Estimates for ideal, clean interfaces

When TaN (10-10) [P-6m2] on a hexagonal LaGa2 (0001) substrate is calculated with surrogate r²SCAN+rVV10, the W_sep is 2.79 J/m2.

We ran surrogate r²SCAN+rVV10 on chalcopyrite CaGeN2 (001) on a monoclinic As2Te3 (001) substrate and found that its W_sep is 0.74 J/m2.